Surrogate-model predictions

| crystal | space group | system | method | migration barrier [eV] |
|---|---|---|---|---|
| tetragonal ZrO2 | - | Si interstitial migration, +2 charge state | ML-predicted r2SCAN meta-GGA | 1.72 |
| 4H-SiC | - | diffusion of the H_Si-V_Si complex, +1 charge state | ML-r2SCAN meta-GGA | 3.89 |
| zinc-blende BAs | - | Ca interstitial migration, +2 charge state | surrogate HSE06 hybrid DFT | 2.05 |
| In2O3 | Ia-3 | B migration by the interstitial mechanism, bixbyite, charge -1 | ML-predicted HSE06 hybrid DFT | 1.99 |
| monoclinic HfO2 | - | Ru interstitial migration, +1 charge state | surrogate r2SCAN meta-GGA | 3.13 |
| diamond-cubic Si | - | diffusion of the Mn_Si-V_Si complex, +1 charge state | surrogate r2SCAN meta-GGA | 1.42 |
| diamond-cubic Ge | - | K interstitial migration, +1 charge state | ML-estimated r2SCAN meta-GGA | 1.35 |
| wurtzite BeO | - | Cr interstitial migration, +3 charge state | ML-estimated r2SCAN meta-GGA | 2.23 |
| LiTaO3 | R3c | vanadium migration by the interstitial mechanism, rhombohedral, charge +1 | estimated r2SCAN meta-GGA | 1.47 |
| rhombohedral YOF | - | S interstitial migration, -2 charge state | estimated r2SCAN meta-GGA | 1.77 |
| hexagonal La2O3 | - | P interstitial migration, +3 charge state | ML-r2SCAN meta-GGA | 1.86 |
| bixbyite Y2O3 | - | diffusion of the Nb_Y-V_Y complex, -1 charge state | ML-r2SCAN meta-GGA | 3.28 |
| CaF2 | Fm-3m | Ta migration by the interstitial mechanism, fluorite-type, charge +3 | ML-predicted r2SCAN meta-GGA | 2.29 |
| zinc-blende ZnTe | - | diffusion of the La_Zn-V_Zn complex, -1 charge state | ML-r2SCAN meta-GGA | 1.62 |
| wurtzite ZnO | - | diffusion of the Mo_Zn-V_Zn complex, neutral | ML-r2SCAN meta-GGA | 1.91 |
| zircon-type ZrSiO4 | - | La interstitial migration, +3 charge state | ML-predicted r2SCAN meta-GGA | 1.32 |